Rough figures, taken from calculations and perturbed at random

{"formula": "aluminum nitride (AlN)", "case": "Sc atom occupying an Al lattice site paired with a Si atom occupying an Al lattice site", "xc": "approximate hybrid DFT (HSE06)", "pair binding energy (neutral pair from neutral constituents, isolated defects minus complex) [eV]": 0.43}
{"formula": "2H-molybdenum(IV) sulfide", "sg": "P63/mmc, hexagonal", "case": "F atom occupying a S lattice site paired with an interstitial H atom", "xc": "approximate hybrid DFT (HSE06)", "trap depth E_c − E_t (0/2+) [eV]": 0.75}
{"formula": "silicon (Si)", "case": "substitutional Ge paired with an interstitial C atom", "xc": "approximate hybrid DFT (HSE06)", "trap depth E_c − E_t (0/1+) [eV]": 0.28}
{"formula": "monoclinic gallia", "case": "Ca atom occupying a Ga lattice site paired with a Sn atom occupying a Ga lattice site", "xc": "approximate hybrid DFT (HSE06)", "pair binding energy ((Ca_Ga–Sn_Ga)^{1+} formed from Ca_Ga^{0} + Sn_Ga^{1+}, isolated defects minus complex) [eV]": 0.14}